Surrogate-model predictions

Within estimated r2SCAN+rVV10, cubic titanium nitride (100) covered by orthorhombic IrGe (011) is found to have a W_sep of 1.6 J m-2.
γ-Ni (111) covered by hexagonal Ta₄AlC₃ (0001) was studied in estimated r2SCAN+rVV10, where its W_sep equals 5.2 J m-2.
Within estimated r2SCAN+rVV10, cubic Mo₃Ga (110) covered by 1T-PtTe₂ (0001) is found to have a W_sep of 2.5 J m-2.
P4/mmm FePt(001) on I-4 Zr3Te(110) was studied in estimated r2SCAN+rVV10, where its W_sep equals 5.1 J m-2.
Within estimated r2SCAN+rVV10, monoclinic Nb₂Se (001) covered by bct indium (101) is found to have a W_sep of 1 J m-2.
cubic titanium carbide (100) covered by trigonal silver subfluoride (01-11) was studied in estimated r2SCAN+rVV10, where its W_sep equals 1.8 J m-2.
I4/mmm NbGa3(001) on P4mm PbTiO3(210) was studied in estimated r2SCAN+rVV10 (remark: this method failed a lab check: work of separation), where its W_sep equals 1.6 J m-2.
Within estimated r2SCAN+rVV10, Pmmn Cu3Sn(021) on R32 Ni3Se2(10-11) is found to have a W_sep of 1.2 J m-2.
tetragonal PZT 50/50 (110) [perovskite (100)] covered by body-centered cubic vanadium (100) was studied in estimated r2SCAN+rVV10 (remark: this method failed a lab check: work of separation), where its W_sep equals 3.1 J m-2.
Within estimated r2SCAN+rVV10, trigonal lanthanum oxide (01-11) covered by cubic lutetium monosulfide (100) (remark: this method failed a lab check: work of separation) is found to have a W_sep of 1.2 J m-2.
Within estimated r2SCAN+rVV10, the Sr-terminated orthorhombic perovskite-type strontium zirconate (101)–ruthenium (0001) interface (remark: this method failed a lab check: a work of adhesion's change between two substrates) is found to have a W_sep of 1 J m-2.
P4/mmm SrNb4O6(001) on P-3m1 PtS2(0001) was studied in estimated r2SCAN+rVV10 (remark: this method failed a lab check: work of separation), where its W_sep equals 1.4 J m-2.